Within ML-r2SCAN+rVV10, tetragonal InGaP2(001) [zincblende (100)] on a perovskite potassium tantalate (110) substrate, coincidence cell 2 (remark: this method failed a lab check) is found to have a work of separation of 0.72 J/m².

OsSn15Cu48Sr8Ba2 (P2/m) was studied in ML-r2SCAN meta-GGA, where its plasma frequency equals 3.15 eV.

Within ML-r2SCAN+rVV10 with HSE06 band edges, copper(111)/lithium niobate (11−20) is found to have an electron barrier of 0.84 eV.

N and Se on each other's sites in Nb2NSe (P63/mmc) (charge: 0) was studied in ML-r2SCAN meta-GGA, where its energy to exchange two nearby atoms equals 3.14 eV.

CdRb2Cs2Sb2 (R-3m) was studied in ML-r2SCAN+rVV10, where its hole mass equals 1.52 m_e.

Within ML-r2SCAN+rVV10, Ta0.85Ba0.15Ox glass (remark: a learned potential made the glass) is found to have a Young's modulus of 79 GPa.

Within ML-r2SCAN+rVV10 with HSE06 band edges, tungsten(110)/zinc oxide (10−10) is found to have an electron barrier of -0.18 eV.

Cs2Ba2US6 (C2/m) was studied in ML-HSE06 hybrid DFT, where its estimated band gap equals 2.37 eV.